| Crystal | Symmetry | Functional | Interband ε2 (1 eV) |
|---|---|---|---|
| Ra6CuSiRh6 | P3m1 | ML-r2SCAN meta-GGA | 19.6 |